# Neural-network predictions for known or invented materials

## Zn₂ScWO₆ (#38)
ML-r²SCAN+U results
estimated E_gap: 1.60 eV

## TiNb₃VTe₂Se₆ (#194)
ML-DFT-r2SCAN results
plasma energy: 0.82 eV

## MnGeF₄ (#15)
ML-DFT-HSE06 results
estimated E_gap: 4.68 eV

## BaSrCaBr₆ (#7)
ML-r²SCAN+rVV10 results
me*: 0.47 m_0

## Ca₁₂Co₇ScO₂₄ (#5)
ML-r²SCAN+U results
estimated E_gap: 1.43 eV

## β-(In₀.₁₂₅Ga₀.₈₇₅)₂O₃/β-(Al₀.₃₇₅Ga₀.₆₂₅)₂O₃ heterostructure grown on β-Al₀.₅In₀.₂₅Ga₁.₂₅O₃(010)
an ML model of a dielectric-dependent hybrid + SOC results
remark: this method failed a lab check
valence band offset of β-In₀.₂₅Ga₁.₇₅O₃ with respect to β-Al₀.₇₅Ga₁.₂₅O₃: -0.07 eV

## Ni₀.₄₂Co₀.₃Zr₀.₂₃Mg₀.₀₅ glass
ML-DFT-r2SCAN results
remark: a learned potential made the glass
ΔE_form: -0.15 eV/atom

## Ho₅Pt₃ (#193)
ML-DFT-r2SCAN results
formation energy from the elements: -1.12 eV/atom

## Mg₂Zr₃N₅(131) surface (#65)
ML-DFT-r2SCAN results
surface energy γ: 1.43 J m-2

## Mg₆Se₅S (#12), fluorine at the sulfur position (FS), under the most favorable growth conditions for the defect
ML-r²SCAN with HSE06 band edges results
remark: further charges may be stable
formation energy with the Fermi level at midgap: 0.27 eV

## LiScCoSb (F-43m)
ML-DFT-r2SCAN results
effective mass of holes: 0.63 m_0

## amorphous aluminum silicon hafnium oxynitride (Si/(Al+Si+Hf) = 0.22, Hf/(Al+Si+Hf) = 0.19, N/(N+O) = 0.49)
ML-DFT-r2SCAN results
remark: a learned potential made the glass
ε(0): 11.5

## AuNbSe₂(0001) surface (#194)
ML-DFT-r2SCAN results
E_vac − EF: 5.05 eV

## C₂₈H₂₂N₄ (#2)
ML-r²SCAN+rVV10 results
effective mass of holes: 5.4 m_0

## Th3P4-type La₃Se₄
ML-DFT-r2SCAN results
ρ(300 K): 313 μΩ·cm

## TiO₂(101) [I4₁/amd]/YNiSb(110) heterojunction
ML-r²SCAN+rVV10 with HSE06 band edges results
valence band offset of TiO₂ with respect to YNiSb: -3.37 eV

## amorphous Ge₀.₂₅Sb₀.₁₁Se₀.₆₄
ML-r²SCAN+rVV10 results
remark: a learned potential made the glass
Young modulus: 16.6 GPa

## Ca6Al7GaN12 (P21)
ML-HSE06 with spin-orbit coupling where it matters, over all directions results
me*: 0.46 m_0

## La₂Li₂Ag₁₅ (#31)
ML-DFT-r2SCAN results
ρ(300 K): 33.0 μΩ·cm

## NiMoF5 (P21/c)
ML-r²SCAN+U results
effective mass of holes: 14.4 m_0

## CaEr₂Te₂S₂ (#10)
ML-r²SCAN and r²SCAN+rVV10 results
low-frequency dielectric constant: 13.7

## VCoIr₆(100) surface (#123)
ML-DFT-r2SCAN results
surface energy γ: 2.93 J m-2

## V₃Ir contact to Ga₂AsP(001)
ML-r²SCAN with HSE06 band edges results
remark: this method failed a lab check
Schottky barrier Φn: 1.05 eV

## TaRu₃H (#221)
ML-DFT-r2SCAN results
ρ(300 K): 14.1 μΩ·cm

## K₂NaSb (#12)
ML-r²SCAN+rVV10 results
shear elastic modulus: 8.3 GPa

## GaAs/Al₀.₁₂₅Ga₀.₈₇₅As₀.₅₆₂₅Sb₀.₄₃₇₅ heterostructure grown on AlP(001)
ML-HSE06 + SOC results
remark: this method failed a lab check
conduction band offset of Al₀.₁₂₅Ga₀.₈₇₅As₀.₅₆₂₅Sb₀.₄₃₇₅ with respect to GaAs: -0.09 eV

## amorphous Al₀.₇₆Sr₀.₁₆Si₀.₀₈O₁.₄₆
ML-r²SCAN+rVV10 results
remark: a learned potential made the glass
ΔE_form: -3.24 eV/atom

## Tl2Zr(SeO3)2F2 (Cmce), Al on Zr's site
ML-DFT-HSE06 results
remark: further charges may be stable
E(0/-) - E_VBM: 0.67 eV

## Nb2AgSi (I4/mmm)
ML-DFT-r2SCAN results
estimated E_gap: 0.00 eV

## Zn₁₆Cu₈Sn₃ (#139)
ML-DFT-r2SCAN results
incompressibility: 98 GPa

## Ga₃Ag₂Ge₂Au₃ (#123)
ML-DFT-r2SCAN results
incompressibility: 90 GPa

## largely disordered CuSr on amorphous HfO2 with 7 O/nm² between them
ML-DFT-r2SCAN results
remark: a learned potential made the glass; this method failed a lab check
metal gate effective work function: 3.52 eV